Estimated by a model fitted to DFT

When R-3 In6WO12(0001) on R-3m KLaTe2(01-12) is calculated with ML-predicted r2SCAN+rVV10, the work of separation W_sep is 1 J/m2.
We ran ML-predicted r2SCAN+rVV10 on Tl2O(0001) grown on CdAs2(100) and found that its work of separation W_sep is 0.5 J/m2.
When SrSn(010) grown on monoclinic MoO2(100) is calculated with ML-predicted r2SCAN+rVV10, the work of separation W_sep is 1.4 J/m2.
We ran ML-predicted r2SCAN+rVV10 on Ni3Sn4(001) grown on Be(10-11) and found that its work of separation W_sep is 2.3 J/m2.
We ran ML-predicted r2SCAN+rVV10 on RuAl(100) grown on Bi2O2Se(101) (remark: this method failed a lab check: work of separation) and found that its work of separation W_sep is 2.5 J/m2.
When Im-3m Fe(110) on P63/mmc BaNiO3(10-10) is calculated with ML-predicted r2SCAN+rVV10 (remark: this method failed a lab check: work of separation), the work of separation W_sep is 0.5 J/m2.
We ran ML-predicted r2SCAN+rVV10 on NaTmS2(10-14) grown on Sr3Ti2O7(001) and found that its work of separation W_sep is 1.3 J/m2.
We ran ML-predicted r2SCAN+rVV10 on Ti3Al(0001) grown on MgBr2(0001) (remark: this method failed a lab check: work of separation) and found that its work of separation W_sep is 0.3 J/m2.
When Rh(111) grown on Ti3O(10-10) is calculated with ML-predicted r2SCAN+rVV10, the work of separation W_sep is 5 J/m2.
When NdSF(001) grown on RbBr(100) is calculated with ML-predicted r2SCAN+rVV10, the work of separation W_sep is 0.2 J/m2.
When ZrSi(001) grown on Na(110) is calculated with ML-predicted r2SCAN+rVV10, the work of separation W_sep is 1 J/m2.
We ran ML-predicted r2SCAN+rVV10 on Fm-3m K2Te(111) on Pca21 ZrO2(210) and found that its work of separation W_sep is 0.8 J/m2.
When Rh(111) grown on HgCdTe2(100) [zincblende (110)] is calculated with ML-predicted r2SCAN+rVV10 (remark: this method failed a lab check: work of separation), the work of separation W_sep is 1.8 J/m2.
We ran ML-predicted r2SCAN+rVV10 on Pt(110) grown on TaN(10-11) (P-6m2) and found that its work of separation W_sep is 5.3 J/m2.
We ran ML-predicted r2SCAN+rVV10 on Y2C(0001) grown on CdAs2O6(10-11) (remark: this method failed a lab check: work of separation) and found that its work of separation W_sep is 4.6 J/m2.
We ran ML-predicted r2SCAN+rVV10 on P2/c MgWO4(110) on F-43m ZnTe(110) and found that its work of separation W_sep is 0.2 J/m2.